Surrogate-model predictions

Formula  Symmetry  System  Theory  Remark  Result
Au  -  vacancy-assisted diffusion of substitutional vanadium on gold sites  ML-r²SCAN  -  migration barrier 0.63 eV
Si-I  -  substitutional Be on the Si site paired with the Si_i defect at nearest-neighbour distance  ML-HSE06  -  energy gain upon Be_Si(-2) + Si_i(+2) + h⁺ → Be_Si–Si_i(+1) 3.23 eV
baddeleyite-type HfO2  -  calcium atom occupying a hafnium site beside calcium at a hafnium site  ML-estimated HSE06  shallow levels aren't counted  +1/0 thermodynamic level (from VBM) 0.34 eV
zinc-blende GaP  -  complex of a Hf_Ga substitution and Mg on the Ga site  ML-estimated HSE06  -  binding energy (positive if they attract) (Hf_Ga(+1) + Mg_Ga(-1) → Hf_Ga–Mg_Ga(0)) 0.38 eV
sapphire (Al2O3)  -  silicon replacing an oxygen atom beside a carbon atom occupying an aluminum site  ML-predicted HSE06  -  charge-conserving binding energy for C_Al(+1) + Si_O(+4) → C_Al–Si_O(+5) 3 eV
crystalline InGaZnO4, with Ga and Zn ordered in rows  -  Br atom occupying an O site next to Sn on the In site  surrogate HSE06  -  reaction energy gain for Br_O(+1) + Sn_In(+1) → Br_O–Sn_In(+2) -0.58 eV
monoclinic ZrO2  -  nearest-neighbor pair of a F_O substitution and beryllium on the zirconium site  estimated HSE06  -  binding energy (positive if they attract) (Be_Zr(+1) + F_O(+1) → Be_Zr–F_O(+2)) 0.33 eV
CuAu-I ordered InGaAs2  P-4m2  missing Ga atom next to an extra, interstitial F atom, an ordered alloy  ML-estimated HSE06  -  equilibrium binding energy at mid-gap 1.01 eV
SiGe, ordered as zinc blende (the real alloy is random)  -  interstitially diffusing I in the -1 charge state  ML-predicted r2SCAN  -  migration enthalpy 1.36 eV
rutile GeO2  -  first-neighbour pair formed by a vacancy left by a missing O atom and a single Ti atom replacing Ge  ML-estimated HSE06  -  binding energy (positive if they attract) (between neutral defects) 0.02 eV
CdTe  -  Ca_Cd with a neighbouring V_Cd in the -2 charge state, zinc-blende  ML-estimated r2SCAN  -  migration barrier 1.24 eV
wurtzite AlN  P63mc  Zr at a site normally held by Al next to substitutional Cl on the N site  ML-HSE06  -  pair binding energy (Cl_N(0) + Zr_Al(-1) → Cl_N–Zr_Al(-1)) 1.28 eV